{"formula": "Mg2GaAgTe2S2", "sg": "C2/m", "xc": "an ML model of an optimally tuned hybrid with spin-orbit coupling", "estimated VBM–CBM gap [eV]": 1.93}
{"formula": "ZnRu2O6", "sg": "P42/mnm", "case": "(211) surface plane, from the bulk band edges", "xc": "ML-DFT-HSE06", "E_vac − E_VBM [eV]": 7.44}
{"formula": "Pt3Sn(111) on ScN(001) (rock salt structure)", "xc": "ML-r2SCAN+rVV10 with HSE06 band edges", "E_c − E_F at the interface [eV]": 0.08}
{"formula": "MgCdTeS", "sg": "P3m1", "xc": "ML-r2SCAN+rVV10", "estimated VBM–CBM gap [eV]": 1.34}
{"formula": "Ca5Ge3O11", "sg": "P-1", "case": "vanadium atom occupying a calcium lattice site", "xc": "ML-DD-RSH-CAM", "remark": "further charges may be stable", "E(1+/0) - E_VBM [eV]": 4.83}
{"formula": "CsTmZnS3", "sg": "Cmcm", "case": "(001) surface plane, from the bulk band edges", "xc": "ML-DFT-HSE06", "remark": "4f levels left out", "E_vac − E_VBM [eV]": 5.49}
{"formula": "InRhCl4", "sg": "Pnma", "case": "(001) surface plane, from the bulk band edges", "xc": "ML-DFT-HSE06", "E_vac − E_VBM [eV]": 7.14}
{"formula": "KLaHf2Te2O12", "sg": "Pc", "xc": "ML-DFT-r2SCAN", "average LTC at room temperature excluding isotope scattering, from r2SCAN Boltzmann transport calculations [W/mK]": 2.47}
{"formula": "LaZnSn", "sg": "P63/mmc", "case": "neutral tin-site vacancy, Sn-rich regime", "xc": "ML-DFT-r2SCAN", "E_f [eV]": 3.07}
{"formula": "InxGa1−xAs (x = 0.1875)/AlxGa1−xAs (x = 0.625) heterojunction, coherently strained to (001)-oriented GaAs", "xc": "ML-HSE06 + spin-orbit coupling", "remark": "this method failed a lab check", "E_c(Al0.625Ga0.375As) - E_c(In0.1875Ga0.8125As) [eV]": 0.50}
{"formula": "Be2SnO4", "sg": "R-3", "xc": "ML-r2SCAN, quasi-harmonic to first order", "α_V/3 at room temperature (r2SCAN) [10⁻⁶/K]": 2.7}
{"formula": "crystalline WZrN2 on amorphous Al2O3", "xc": "ML-DFT-r2SCAN", "remark": "a learned potential made the glass", "ideal work of separation with unrelaxed surfaces [J/m²]": 1.33}